Estimated by a model fitted to DFT

crystal & theory & work of separation (WoS) [J/m^2] \\
\hline
Fm-3m Rb2SnCl6(110) on Pnma Ca2GeO4(100) & estimated r²SCAN+rVV10 & 0.48 \\